Machine-learning estimates, not calculations

We ran estimated HSE06 hybrid DFT on Mo migration by the interstitial mechanism in BAs (space group F-43m) (zinc-blende, charge +1) and found that its migration barrier is 2.57 eV.
We ran surrogate HSE06 hybrid DFT on a gallium–boron defect pair (Ga_Al–B_La) in rhombohedral lanthanum aluminium oxide (space group R-3c) and found that its binding energy of the complex (energy cost of separating the pair) for neutral pair from neutral constituents is 0.12 eV.